Rough figures, taken from calculations and perturbed at random.

For a Σ13(320) grain boundary in Mo with its roomy atom taken out and its tight atom taken out, approximate DFT (r2SCAN) gives the segregation energy per defect as -2.5 eV.
This section concerns InP/In0.75Al0.25As0.75P0.25 on InP(001), whose electron barrier from the first layer into the second in approximate HSE06 with spin–orbit coupling is about -0.08 eV.
With approximate hybrid DFT (HSE06), the transition level above valence band (0/-2) for lanthanum at the hafnium position paired with lanthanum at the hafnium position in monoclinic hafnia (remark: the host may rearrange around La_Hf–La_Hf(0)) is 1.16 eV.
Q: What is the approximate hybrid DFT (HSE06) migration barrier (in all three dimensions) for migration of the gold interstitial in anatase titania (I41/amd, 3+ charge state)? A: 1.7 eV.
Approximate DFT (r2SCAN) puts the free energy of segregation to grain boundaries for nickel in aluminum at 500 K at about -0.4 eV.
The approximate DFT (r2SCAN) result for the segregation energy per defect of a Σ5(310) grain boundary in Mo with C in hole 1 and Cl for its roomy atom is about -2.62 eV.
Within approximate r²SCAN+rVV10 with HSE06 band edges, the valence offset (film less substrate) for monoclinic SrAl4O7(100) deposited on orthorhombic Bi2TeO6(110) comes to 0.28 eV.
The approximate hybrid DFT (HSE06) prediction for the binding energy (positive if they attract) (between neutral defects) of aluminum at the gallium position paired with a vacant indium site in IGZO (P2/m, ordered alloy) (remark: the host may rearrange around Al_Ga–v_In(0); Al_Ga–v_In can rearrange into a lower defect; the host may rearrange around v_In(0)) is -0.1 eV.
Property: hole barrier from the first layer into the second; system: Si/Si1−xGex (x = 0.34375) (substrate: Ge(001)); approximate HSE06 with spin–orbit coupling value: about -0.20 eV.
Modelling carbon at the arsenic position paired with hydrogen at an interstitial site in zincblende gallium(III) arsenide with approximate hybrid DFT (HSE06), one finds that the binding energy (positive if they attract) (between neutral defects) is about 3.34 eV.
Result for the In0.25Ga0.75As/GaAs(001) heterostructure with an interfacial As atom replaced by S (0.78×10¹⁴ cm⁻²), approximate DFT (r2SCAN) level, segregation energy (from the interior of In0.25Ga0.75As): 0.0 eV.
The value we adopt for the approximate r²SCAN+rVV10 with HSE06 band edges valence offset (film less substrate) of cubic ZnGa2O4(110) deposited on orthorhombic Ag2SeO4(011) is -0.67 eV.
When InxGa1−xP (x = 0.125)/Al0.25Ga0.75As0.0625P0.9375 (substrate: GaP(001)) is treated with approximate HSE06 with spin–orbit coupling, the electron barrier from the first layer into the second is 0.01 eV.
Evaluating the segregation energy per defect for a Σ5(310) grain boundary in Mo with O in hole 3 with approximate DFT (r2SCAN) gives -2.03 eV.
Result for cadmium in copper at 700 K, approximate DFT (r2SCAN) level, free energy of segregation to grain boundaries: about -0.38 eV.
Entry for diffusion of the C_O-Vac_O complex in hexagonal lanthana (P-3m1, neutral charge state): approximate DFT (r2SCAN) upper bound on the migration barrier (in all three dimensions) = 1.02 eV.
For the metastable transition level above valence band (-1/-2) of a vacant silicon site in sinoite (disilicon dinitride oxide) (remark: the host may rearrange around v_Si(-2); v_Si can rearrange into a lower defect), approximate hybrid DFT (HSE06) yields about 2.49 eV.
For strontium at the hafnium position paired with tungsten at the hafnium position in monoclinic hafnia (P21/c), approximate hybrid DFT (HSE06) gives the metastable transition level below conduction band (+1/0) as about 4.74 eV.
